Estimated by a model fitted to DFT

cubic yttrium sesquioxide (space group No. 206), Ca_Y–S_O complex; ML-predicted HSE06; binding energy (positive if they attract) (between neutral defects): 1.55 eV